Rough figures, taken from calculations and perturbed at random

We ran approximate HSE06 on a complex of a single Mg atom replacing Al and N substituting for O at nearest-neighbour separation in theta-Al2O3 (space group C2/m) and found that its transition level above valence band (+1/0) is 1.46 eV.